Surrogate-model predictions

film of cubic ZrRu(110) on monoclinic CuAl(001) | ML-predicted r2SCAN+rVV10 | work of separation W_sep 3.48 J m-2
film of cubic RbHgF₃(110) on hexagonal BeO(112̄0) | ML-predicted r2SCAN+rVV10 | work of separation W_sep 1.15 J m-2